Crystal; Symmetry; Case; Theory; Formation enthalpy [eV]
PtTi₃₅N₃₆; P4/mmm, tetragonal; neutral nitrogen vacancy, N-rich regime; ML-r²SCAN; 0.1
TiS (titanium(II) sulfide); Pnma, orthorhombic; neutral titanium vacancy, Ti-rich regime; ML-r²SCAN; 1.7
MgGe₂O₅; Cmcm, orthorhombic; neutral magnesium vacancy, Mg-rich regime; ML-r²SCAN; 9.1
NiSn₂O₅; P1̄, triclinic; neutral oxygen vacancy, O-rich regime; ML-r²SCAN; 3.8
HfTe₂ (hafnium ditelluride); P3̄m1, trigonal; neutral tellurium vacancy, Te-rich regime; ML-r²SCAN; 3.1
Ta₉Te₈; P1, triclinic; neutral tellurium vacancy, Te-rich regime; ML-r²SCAN; 2.7
SiS₂ (silicon disulfide); Ibam, orthorhombic; neutral sulfur vacancy, S-rich regime; ML-r2SCAN+rVV10; 2.5
CoFe₂S₄; Imma, orthorhombic; neutral iron vacancy, Fe-rich regime; ML-r2SCAN+rVV10; 1.9
BiSb₂S₅; P1̄, triclinic; neutral sulfur vacancy, S-rich regime; ML-r2SCAN+rVV10; 1.0
Sn4Se3S; P63mc; neutral S vacancy, S-rich; ML-r2SCAN+rVV10; 2.4
SrMgSi; P4/nmm, tetragonal; neutral magnesium vacancy, Mg-rich regime; ML-r²SCAN; 1.9
Pb3Ta4O13; R3m; neutral O vacancy, O-rich; ML-r²SCAN; 4.8
Ni₂GaSn₃; Cc, monoclinic; neutral tin vacancy, Sn-rich regime; ML-r²SCAN; 1.3
Ti₈C₄Bi; C2/m, monoclinic; neutral carbon vacancy, C-rich regime; ML-r²SCAN; 3.0
TiMo₂N₄; Pnnm, orthorhombic; neutral nitrogen vacancy, N-rich regime; ML-r²SCAN; 2.3
ZnSc₃TiN₅; Cm, monoclinic; neutral nitrogen vacancy, N-rich regime; ML-r²SCAN; 1.7
Zr₂Pd₉In; I4mm, tetragonal; neutral palladium vacancy, Pd-rich regime; ML-r²SCAN; 1.5
Ca₅Ni₁₀Pd₆Rh₉; I4̄m2, tetragonal; neutral calcium vacancy, Ca-rich regime; ML-PBEsol; 4.0
SrSc₂Ge₃O₁₀; P2₁/m, monoclinic; neutral germanium vacancy, Ge-rich regime; ML-r²SCAN; 8.8
LaRhAu; P6̄2m, hexagonal; neutral lanthanum vacancy, La-rich regime; ML-r²SCAN; 3.9
UTaHf₂As₂; P6₃/mmc, hexagonal; neutral arsenic vacancy, As-rich regime; ML-r²SCAN; 4.4
NiCu; P6/mmm, hexagonal; neutral nickel vacancy, Ni-rich regime; ML-r²SCAN; 1.3
Fe₆Be₂N; Fm3̄m, cubic; neutral nitrogen vacancy, N-rich regime; ML-r²SCAN; 1.2
BiOs₂O₆; P3̄1m, trigonal; neutral oxygen vacancy, O-rich regime; ML-r²SCAN; 3.5
Pr2NiGa12; P4/nbm; neutral Ga vacancy, Ga-rich; ML-r²SCAN; 0.6
La₂GaSi₃; P6/mmm, hexagonal; neutral lanthanum vacancy, La-rich regime; ML-r2SCAN+rVV10; 4.0
ZrTi35N42; P1; neutral Ti vacancy, Ti-rich; ML-r²SCAN; 2.4
Mg2In; P63/mmc; neutral Mg vacancy, Mg-rich; ML-r²SCAN; 0.2
Ho4Th3Bi4As6Rh4; P21/c; neutral Rh vacancy, Rh-rich; ML-r²SCAN; 0.9
Cu₃GeSe₄; I4̄2m, tetragonal; neutral germanium vacancy, Ge-rich regime; ML-r2SCAN+rVV10; 2.6
Mg₈Al₈SbO₈N₇; P1, triclinic; neutral oxygen vacancy, O-rich regime; ML-r²SCAN; 6.4
MgY₂S₄; Fd3̄m, cubic; neutral magnesium vacancy, Mg-rich regime; ML-r²SCAN; 6.4